Calculated results with some random noise added

* monoclinic ZrO₂ in P2₁/c, Nb-on-Zr substitution next to a Mg-on-Zr substitution (Nb_Zr–Mg_Zr): approximate hybrid DFT (HSE06) binding energy of the complex for (Mg_Zr-Nb_Zr) (q = -1) formed from Mg_Zr (q = -2) + Nb_Zr (q = +1) (energy cost of separating the pair) 0.68 eV
* orthorhombic HfO₂ in Pca2₁, Ta-on-Hf substitution next to a N-on-O substitution (Ta_Hf–N_O): approximate hybrid DFT (HSE06) (+1/0) level relative to the valence band maximum 1.79 eV
* monoclinic HfZrO₄ in Pc, Y-on-Zr substitution next to a W-on-Hf substitution (Y_Zr–W_Hf), modeled as an ordered alloy: approximate hybrid DFT (HSE06) binding energy of the complex for (W_Hf-Y_Zr) (q = -3) formed from W_Hf (q = -2) + Y_Zr (q = -1) (energy cost of separating the pair) -0.17 eV
* hexagonal ZnO in P6₃mc, diffusion of the N_O-V_O complex, wurtzite, 1+ charge state: approximate DFT (r2SCAN) migration barrier within the (0 0 1) plane 1.42 eV
* alpha-Al2O3 in R-3c, vacancy of Al next to interstitial H: approximate hybrid DFT (HSE06) (remark: v_Al can rearrange into a lower defect) binding energy of the complex for (V_Al-Hᵢ) (q = -1) formed from V_Al (q = -2) + Hᵢ (q = +1) (energy cost of separating the pair) 2.31 eV
* hexagonal La2O3 in P-3m1, vacancy of O next to interstitial H: approximate hybrid DFT (HSE06) (remark: the atom fills the vacancy) binding energy of the complex for neutral pair from neutral constituents (energy cost of separating the pair) 2.46 eV
* cubic Sc2O3 in Ia-3, Si on Sc's site next to Zr on Sc's site: approximate hybrid DFT (HSE06) (+2/+1) level relative to the valence band maximum 4.58 eV
* 4H-SiC, Si-on-C antisite defect next to an Al-on-Si substitution (Si_C–Al_Si): approximate hybrid DFT (HSE06) binding energy of the complex for (Al_Si-Si_C) (q = +1) formed from Al_Si (q = 0) + Si_C (q = +1) (energy cost of separating the pair) 1.46 eV
* alpha-quartz SiO2 in P3221, Zr on Si's site next to a vacancy of Si: approximate hybrid DFT (HSE06) (remark: Zr_Si–v_Si(-4) can rearrange into a lower defect; Zr_Si–v_Si(-4) has rearranged away from the named sites; Zr_Si–v_Si(-4) may not be converged; Zr_Si–v_Si can rearrange into a lower defect; v_Si(-4) may not be converged) binding energy of the complex for (Zr_Si-V_Si) (q = -4) formed from Zr_Si (q = 0) + V_Si (q = -4) (energy cost of separating the pair) 1.47 eV
* cubic Si in Fd3̄m, diffusion of the Sn_Si-V_Si complex, diamond-cubic, 1- charge state, unpaired electrons: 1: approximate DFT (r2SCAN) migration energy (E_m) for three-dimensional transport 1.26 eV
* beta-Si₃N₄, B-on-Si substitution next to an Al-on-Si substitution (B_Si–Al_Si): approximate hybrid DFT (HSE06) acceptor ionization energy (0/-1) 0.59 eV
* AlAs in F-43m, Ca migration by the interstitial mechanism, zinc-blende, charge +2: approximate hybrid DFT (HSE06) migration energy (E_m) for three-dimensional transport 1.4 eV